Surrogate-model predictions (not simulated directly)

ML-r2SCAN+rVV10 with HSE06 band edges gives K (110) in contact with C (111) (diamond type) an E_c − E_F at the interface of 3.3 eV.

ML-r2SCAN+rVV10 with HSE06 band edges gives K (110) in contact with β-YF3-type YF3 (010) an E_c − E_F at the interface of 1.9 eV.

ML-r2SCAN+rVV10 with HSE06 band edges gives NiAl (110) in contact with lithiophosphate-type Li3PO4 (010) an E_c − E_F at the interface of 4.2 eV.

ML-r2SCAN+rVV10 with HSE06 band edges predicts that Tl (0001) in contact with fluorite-type CaF2 (111) has an E_c − E_F at the interface of 3.2 eV.

ML-r2SCAN+rVV10 with HSE06 band edges predicts that Ag (111) in contact with Sn-terminated orthorhombic perovskite-type SrSnO3 (010) has an E_c − E_F at the interface of 1.0 eV.

ML-r2SCAN+rVV10 with HSE06 band edges predicts that Pt (111) in contact with olivine-type Mg2SiO4 (100) has an E_c − E_F at the interface of 4.3 eV.

ML-r2SCAN+rVV10 with HSE06 band edges predicts that Hf(0001) on CaTiO3(001) (orthorhombic perovskite structure) has an E_c − E_F at the interface of 0.0 eV.

ML-r2SCAN+rVV10 with HSE06 band edges gives Ti (0001) in contact with K-terminated cubic perovskite-type KMgF3 (001) an E_c − E_F at the interface of 2.6 eV.

ML-r2SCAN+rVV10 with HSE06 band edges gives Cu (111) in contact with TiO2-terminated cubic perovskite-type BaTiO3 (001) an E_c − E_F at the interface of 0.0 eV.

ML-r2SCAN+rVV10 with HSE06 band edges gives Sb (0001) in contact with matlockite-type LaOCl (001) an E_c − E_F at the interface of 2.0 eV.

ML-r2SCAN+rVV10 with HSE06 band edges gives CuPd(110) on Li2SiO3(100) (lithium metasilicate structure) an E_c − E_F at the interface of 3.7 eV.

ML-r2SCAN+rVV10 with HSE06 band edges predicts that Au (001) in contact with zircon-type YVO4 (110) has an E_c − E_F at the interface of 0.6 eV.

ML-r2SCAN+rVV10 with HSE06 band edges gives Cu3Au(111) on HfO2(100) (polar orthorhombic hafnia structure) an E_c − E_F at the interface of 1.9 eV.

ML-r2SCAN+rVV10 with HSE06 band edges gives Hf (0001) in contact with B-type pentoxide-type Ta2O5 (111) an E_c − E_F at the interface of 0.6 eV.

ML-r2SCAN+rVV10 with HSE06 band edges gives W (110) in contact with rock salt-type KCl (110) an E_c − E_F at the interface of 2.1 eV.

ML-r2SCAN+rVV10 with HSE06 band edges gives Be (0001) in contact with In2O3 (110) (bixbyite type) an E_c − E_F at the interface of -0.4 eV.